Surrogate-model predictions

With estimated r²SCAN+rVV10, we obtain for Pm-3m TmMg(110) on P-3m1 BaMg2Bi2(0001) (remark: this method failed a lab check: work of separation) a work of interfacial separation of 1.3 J m-2.
Calculations on P6₃/mmc Cd(101̄1) on top of Pbcm CaNb₂O₄(100) with estimated r²SCAN+rVV10 (remark: this method failed a lab check: work of separation) yield a work of interfacial separation of 1.2 J m-2.
With estimated r²SCAN+rVV10, we obtain for Fm-3m Co2MnGe(110) on P4/mmm TiAlN2(110) [rock salt (100)] a work of interfacial separation of 2.5 J m-2.
Calculations on Pm3̄m RuAl(110) on top of I4/mmm Ba₃In₂O₆(001) with estimated r²SCAN+rVV10 (remark: this method failed a lab check: work of separation) yield a work of interfacial separation of 1.4 J m-2.
With estimated r²SCAN+rVV10, we obtain for P-31c Ti3O(10-10) on P-3m1 ThCu2P2(0001) (remark: this method failed a lab check: work of separation) a work of interfacial separation of 2.7 J m-2.
Calculations on the interface between Ir(111) and anti-anatase-type Mo₂N(101) with estimated r²SCAN+rVV10 (remark: this method has passed no lab check, and failed one on pairs that react) yield a work of separation (WoS) of 4.1 J m-2.
Calculations on Fd3̄m ZnGa₂O₄(110) on top of P31c Ge₃N₄(101̄0) with estimated r²SCAN+rVV10 yield a work of interfacial separation of 2.6 J m-2.
Calculations on Fm3̄m Ir(111) on top of Pm3̄n W(111) with estimated r²SCAN+rVV10 yield a work of interfacial separation of 6.4 J m-2.